Estimated by a model fitted to DFT

With surrogate r2SCAN+rVV10, we obtain for the Zr2Ni (110) [I4/mcm]/Tm (0001) [P63/mmc] interface an ideal work of separation (W_sep) of 3 J/m^2.
With surrogate r2SCAN+rVV10, we obtain for the Nb3Au (111) [Pm-3n]/Er (0001) [P63/mmc] interface an ideal work of separation (W_sep) of 3.4 J/m^2.
With surrogate r2SCAN+rVV10, we obtain for Pm-3m YPt3(110) on Pm-3m PbTiO3(100) (remark: this method failed a lab check: work of separation) an ideal work of separation (W_sep) of 1.9 J/m^2.
Calculations on the Dy (10-11) [P63/mmc]/PtAl (100) [P213] interface with surrogate r2SCAN+rVV10 yield an ideal work of separation (W_sep) of 3.2 J/m^2.